Estimated by a model fitted to DFT

diamond-cubic Ge [Fd-3m, cubic], S_Ge-O_i
functional: surrogate HSE06
E_bind for (S_Ge-O_i)^1+ from S_Ge^1+ + O_i^0 (energy cost of separating the pair): 0.47 eV

zinc-blende SiC, pair made of bromine at the carbon position and interstitial vanadium
functional: surrogate HSE06
E_bind for (Br_C-vanadium_i)^1+ from Br_C^1+ + vanadium_i^0 (energy cost of separating the pair): 0.96 eV

cubic Y2O3 [Ia-3, cubic], pair made of silicon at the yttrium position and interstitial vanadium
functional: ML-HSE06
E_bind for (Si_Y-vanadium_i)^0 from Si_Y^1- + vanadium_i^1+ (energy cost of separating the pair): 2.14 eV

baddeleyite-type HfO2, B_Hf-N_O
functional: ML-HSE06
E_bind for (B_Hf-N_O)^2+ from B_Hf^1- + N_O^3+ (energy cost of separating the pair): 3.75 eV

HfZrO4 [Pc, monoclinic], Zn_Zr-F_i, ordered arrangement of the alloy atoms
functional: ML-HSE06
E_bind for (Zn_Zr-F_i)^3- from Zn_Zr^2- + F_i^1- (energy cost of separating the pair): 0.12 eV

monoclinic Ga2O3, F_O-Ga_i
functional: ML-HSE06
E_bind for (F_O-Ga_i)^2+ from F_O^1+ + Ga_i^1+ (energy cost of separating the pair): -0.11 eV

wurtzite GaN, Hf_Ga-F_i
functional: ML-predicted HSE06
E_bind for neutral pair from neutral constituents (energy cost of separating the pair): 3.55 eV

BN [F-43m, cubic], Cl_i-Mn_i
functional: ML-HSE06
E_bind for (Cl_i-Mn_i)^2+ from Cl_i^1+ + Mn_i^1+ (energy cost of separating the pair): 0.61 eV